According to ML-r²SCAN with HSE06 band edges, the point defect As_{O} in rhombohedral Sc3GaO6 [R-3, no. 148] (growth conditions giving the lowest defect formation energy) (remark: further charges may be stable) has a formation energy ΔEf with the Fermi level at the center of the bandgap of 4.91 eV.
According to ML-r²SCAN with HSE06 band edges, Be on Ca's site in Ca2BeGeSiO7 [P21] (in the growth that favours it most) (remark: further charges may be stable) has a formation energy ΔEf with the Fermi level at the center of the bandgap of 1.92 eV.